Predictions of a model fitted to DFT (not simulated directly)

Calculations on the anti-anatase-structured Mo2N(001)/Bi(0001) interface with ML-r²SCAN+rVV10 (remark: this method failed a lab check) yield a work of separation (WoS) of 1.31 J/m². Calculations on the wurtzite-structured BeO(11−20)/Ir(111) interface with ML-r²SCAN+rVV10 (remark: this method failed a lab check) yield a work of separation (WoS) of 0.78 J/m². Calculations on the anti-rutile-structured Ti2N(101)/Ir(001) interface with ML-r²SCAN+rVV10 (remark: this method failed a lab check) yield a work of separation (WoS) of 4.89 J/m². With ML-r²SCAN+rVV10, we obtain for the TiAl-terminated antiperovskite-structured Ti3AlN(111)/Mo(110) interface (remark: this method failed a lab check) a work of separation (WoS) of 5.29 J/m². With ML-r²SCAN+rVV10, we obtain for the lithiophosphate-structured Li3PO4(010)/Pt(001) interface (remark: this method failed a lab check) a work of separation (WoS) of 0.76 J/m². Calculations on the pseudobrookite-structured Ta3N5(011)/W(110) interface with ML-r²SCAN+rVV10 (remark: this method failed a lab check) yield a work of separation (WoS) of 2.61 J/m². Calculations on CuZn(110) on HfSi(210) (FeB structure) with ML-r²SCAN+rVV10 (remark: this method failed a lab check) yield a work of separation (WoS) of 2.67 J/m². Calculations on the X1 oxyorthosilicate-structured La2SiO5(−101)/Zn(0001) interface with ML-r²SCAN+rVV10 (remark: this method failed a lab check) yield a work of separation (WoS) of 0.70 J/m². Calculations on the pseudobrookite-structured Ta3N5(011)/Ru(0001) interface with ML-r²SCAN+rVV10 (remark: this method failed a lab check) yield a work of separation (WoS) of 2.24 J/m². With ML-r²SCAN+rVV10, we obtain for TiN(001) on Si-ended V3Si(111) (A15 structure) (remark: this method failed a lab check) a work of separation (WoS) of 2.57 J/m². Calculations on the X2 oxyorthosilicate-structured Y2SiO5(−111)/Cu(111) interface with ML-r²SCAN+rVV10 (remark: this method failed a lab check) yield a work of separation (WoS) of 0.99 J/m². With ML-r²SCAN+rVV10, we obtain for the β-YF3-structured YF3(111)/CuZn(110) interface (remark: this method failed a lab check) a work of separation (WoS) of 0.49 J/m². With ML-r²SCAN+rVV10, we obtain for the molybdenum disilicide-structured WSi2(001)/Re(0001) interface (remark: this method failed a lab check) a work of separation (WoS) of 4.69 J/m². Calculations on the rock salt-structured NaF(110)/Pb(111) interface with ML-r²SCAN+rVV10 (remark: this method failed a lab check) yield a work of separation (WoS) of 0.34 J/m². Calculations on Ni(111) on N-ended Ta2N(0001) (ε-Fe2N structure) with ML-r²SCAN+rVV10 (remark: this method failed a lab check) yield a work of separation (WoS) of 2.76 J/m². Calculations on the Ti-terminated Mn5Si3-structured Ti5Si3(0001)/Ni(111) interface with ML-r²SCAN+rVV10 (remark: this method failed a lab check) yield a work of separation (WoS) of 4.17 J/m².